Estimates, from a fitted model

For each compound: ML-estimated electron affinity [electron volts]; ML-estimated bulk modulus K [GPa]; ML-estimated static dielectric constant
InP₀.₉₆As₀.₀₄: 4.58 68 13
As₄K₉Pr: 1.35 19 11
PCl₅ (phosphorus pentachloride) (Pbcm, no. 57): 3.97 7.7 4.4
K₃PSbY: 1.49 24 13
Mo₀.₉₂Pd₀.₀₈S₂: 4.52 56 13
Rb4Li2Al3GaP6: 1.62 33 11
Ca₂P₂Zn: 2.26 59 15
KO0.06Cl0.94: 0.76 19 5.0